Estimates, from a fitted model

# ML-estimated band gap energy [electronvolts]; ML-estimated volume per atom [Å³ per atom]; ML-estimated thermal conductivity [W/m·K]; ML-estimated Debye temperature [K]
CaFeSeS: 1.30 22.7 2.21 260
Sn0.08Si0.92: 0.89 21.0 24.9 523
Si0.99N0.01: 1.08 19.89 51 609
Zn$_2$SbN$_{2.92}$As$_{0.08}$ (P6$_3$mc): 1.72 13.08 15.1 465
CsAl$_{0.42}$Ga$_{0.58}$Te$_2$: 1.97 39.7 0.70 124
Sr$_2$MnGe$_2$S$_{5.4}$Te$_{0.6}$O: 2.81 24.1 0.91 252
Hg$_3$Au$_2$Se$_2$Cl$_8$: 2.76 27.0 0.401 120
Eu$_2$Na$_3$Cl$_7$: 3.48 26.2 1.20 230
Cs2As2PtSe6: 1.28 30.8 0.70 141
YBaSi$_4$P$_7$ (P6$_3$mc): 1.66 20.9 2.61 412
LiCs$_2$BCl$_6$: 6.52 27.9 0.53 164
AuRbF$_3$: 1.89 18.30 1.88 175
Pb$_{0.28}$Ca$_{0.12}$Mn$_{0.3}$Sr$_{0.3}$MoO$_4$: 2.29 14.25 1.47 328
ZrSe1.7S0.3: 1.15 24.7 4.39 225
CsZr$_{0.75}$CuP$_{0.25}$S$_3$: 1.74 24.2 0.72 232
BaCuS$_{0.4}$Se$_{0.6}$F: 3.02 19.90 1.29 268
Cu$_{0.55}$In$_{0.52}$Ge$_{0.48}$Se$_2$: 1.43 24.5 1.79 219
MgSb$_2$Te: 0.55 29.4 1.80 204
Lu$_{0.3}$Ho$_{0.7}$VO$_4$: 3.68 13.16 6.5 413
Tl$_2$Ba$_2$Cu$_{0.99}$K$_{0.01}$O$_6$ (I4/mmm): 1.44 15.90 1.92 279
CeP2BiO8: 3.32 13.18 2.16 396
CaAgN: 1.09 16.67 3.45 332
RuNbO$_4$: 0.92 11.05 5.6 524
WNiSr$_2$S$_6$: 0.97 20.8 1.03 260
Hf$_7$O$_8$N$_4$: 3.71 11.86 5.9 461
AlErBa$_2$S$_5$: 3.41 25.7 0.97 272
SrCa4Te4.6S0.4: 3.30 32.2 2.74 240
Cs$_{0.25}$Na$_{0.75}$YTe$_2$O$_6$: 3.82 16.64 1.15 272
Ba$_2$Cs$_2$Se$_2$CoO$_2$: 1.90 28.9 0.85 158
KHfSe3Cu: 1.11 23.9 0.94 195
antimony pentaselenide: 1.29 27.6 0.96 166
Li$_2$Sb$_8$Se$_3$: 0.65 26.8 1.01 199